Estimates, from a fitted model

For each compound: ML-estimated Debye temperature θ_D [kelvin]; ML-estimated Young modulus [GPa]; ML-estimated atomic volume [Å³/atom]; ML-estimated formation enthalpy [eV/at.]; ML-estimated linear thermal expansion coefficient [ppm/°C]
YbRhSn4, 225 96 22.7 -0.58 15.3
GeH₁₀N₄Cl₄ (P2₁, no. 4), 285 20.0 12.18 -0.57 31.4
Ni₂Al₈Sr (Pbam, no. 55), 438 129 17.47 -0.37 14.5
ZnH6La5N8 (P3121), 353 101 13.36 -0.99 11.8
Bi₄Te₂S, 148 46.2 32.0 -0.19 15.9
K₃Cd₁₃Ga₂P₁₃Sn, 246 62 23.8 -0.33 15.6
SrZrP₃GaO₁₂, 486 116 13.23 -2.91 6.0
SIrYb (Pnma, no. 62), 240 145 18.18 -1.31 11.4
As₁.₉CaP₀.₁Pd₂, 269 84 18.53 -0.76 18.3
Be₁₃Sn, 888 257 9.24 0.01 10.2
Li₀.₈₈Nb₃O₀.₆N₃.₄ (P6₃/mcm, no. 193), 467 300 10.81 -1.37 9.2
W₆SrS₈, 258 100 18.97 -0.84 11.8
Mn₉Er₂Y, 324 135 16.65 -0.14 15.2
Sb₄IrFeMnNi, 257 135 18.83 -0.25 12.6
NiCe₂, 165 42.4 25.1 -0.26 13.9
Cu₃Bi₀.₈Sb₀.₂S₃, 196 38.4 19.25 -0.31 13.1
Ag3Lu2Si5 (P4/mnc), 348 143 17.69 -0.38 12.2
Nd₂Se₂O (P2₁/c, no. 14), 254 91 23.0 -2.78 11.7
Pd₀.₃₃Cu₀.₆₇, 307 130 12.80 -0.11 14.5
Co8RhO7.92S0.08, 449 159 10.16 -1.22 11.0
Pd₂SnAl, 226 92 15.95 -0.72 15.5
HfZn1.4Si1.6, 406 201 15.85 -0.50 11.7
SmFe₈.₅₉Ga₃.₄₁, 378 163 13.87 -0.20 12.3
MnCsC₃As₃, 157 22.3 25.4 0.29 22.0